Estimated by a model fitted to DFT

| crystal | symmetry | system | method | result |
|---|---|---|---|---|
| YF3 | - | +2 state of Sr on interstitial sites, orthorhombic | surrogate HSE06 | rate-limiting migration barrier 1.52 eV |
| Si | Fd-3m | W migration by the interstitial mechanism, diamond-cubic, charge 0 | ML-r2SCAN | long-range migration barrier 1.88 eV |
| ZnSe | F-43m | interstitial Sb [+1], zinc-blende | surrogate r2SCAN | migration barrier 0.61 eV |
| tetragonal ZrO2 | - | C(Zr) diffusing via V(Zr), q = -4 | ML-estimated r2SCAN | activation energy for migration 2.86 eV |
| zinc-blende CdTe | - | interstitial Mo atoms in the +2 charge state | surrogate r2SCAN | rate-limiting migration barrier 0.89 eV |
| HfO2 | Pca21 | interstitial N atoms [+5], polar orthorhombic | ML-predicted r2SCAN | rate-limiting migration barrier 0.98 eV |
| fcc Pt | - | He_int | ML-r2SCAN | migration barrier 0.48 eV |
| Sc2O3 | - | La in interstitial configuration [+3], bixbyite | estimated r2SCAN | diffusion barrier 2.28 eV |